Estimated by a model fitted to DFT

P-3m1 BaMg2P2(0001) on I41/a CaZnF4(001) by estimated r²SCAN+rVV10 → work of separation per unit area 0.98 J/m^2
NiSb(0001) (P63/mmc)/PbTe(111) (Fm-3m) junction by estimated r²SCAN+rVV10 (remark: this method failed a lab check: work of separation) → work of separation per unit area 1.58 J/m^2
TaAs2(10-1) (C2/m)/TiO2(110) (P42/mnm) junction by estimated r²SCAN+rVV10 (remark: this method failed a lab check: work of separation) → work of separation per unit area 0.43 J/m^2
NaInSe2(10-11) (R-3m)/TlBiS2(0001) (R-3m) junction by estimated r²SCAN+rVV10 → work of separation per unit area 0.49 J/m^2
NbRu(111) (P4/mmm)/GeSe(100) (Pnma) junction by estimated r²SCAN+rVV10 (remark: this method failed a lab check: work of separation) → work of separation per unit area 2.79 J/m^2
CoPt(001) (P4/mmm)/Mo(110) (Im-3m) junction by estimated r²SCAN+rVV10 → work of separation per unit area 5.64 J/m^2
CaCN2(01-12) (R-3m)/SiO2(10-10) (P3221) junction by estimated r²SCAN+rVV10 → work of separation per unit area 2.26 J/m^2
Zr5Te6(11-20) (P-3m1)/Pd(111) (Fm-3m) junction by estimated r²SCAN+rVV10 → work of separation per unit area 3.17 J/m^2
HfC(100) (Fm-3m)/Y3Ge5(001) (Fdd2) junction by estimated r²SCAN+rVV10 → work of separation per unit area 1.89 J/m^2
Fe3Si(110) (Fm-3m)/ScAs(100) (Fm-3m) junction by estimated r²SCAN+rVV10 → work of separation per unit area 2.27 J/m^2
NiF2(100) (P42/mnm)/Ge(100) (Fd-3m) junction by estimated r²SCAN+rVV10 → work of separation per unit area 0.62 J/m^2
Mo3Al2C(100) (P4132)/InSe(0001) (P63/mmc) junction by estimated r²SCAN+rVV10 (remark: this method failed a lab check: work of separation) → work of separation per unit area 0.94 J/m^2
Pm-3m SrTl(100) on C2/m As2Te3(001) by estimated r²SCAN+rVV10 (remark: this method failed a lab check: work of separation) → work of separation per unit area 1.73 J/m^2
Ta3AlC2(0001) (P63/mmc)/BaF2(111) (Fm-3m) junction by estimated r²SCAN+rVV10 (remark: this method failed a lab check: work of separation) → work of separation per unit area 0.78 J/m^2
Pmmn Ag3Sn(100) on P42/nmc HfO2(101) by estimated r²SCAN+rVV10 (remark: this method failed a lab check: work of separation) → work of separation per unit area 0.7 J/m^2
Ta2Se3(10-1) (P21/m)/Sc2O3(100) (Ia-3) junction by estimated r²SCAN+rVV10 (remark: this method failed a lab check: work of separation) → work of separation per unit area 0.94 J/m^2